Estimates from a network trained on simulations for known or invented materials (not first-principles results).

* CsSH [#11]: ML-r²SCAN and r²SCAN+rVV10 static dielectric constant κ 6.38
* NpCo3TeS4 [Fmmm]: ML-vdW-DF3-opt2 estimated band gap 0.00 eV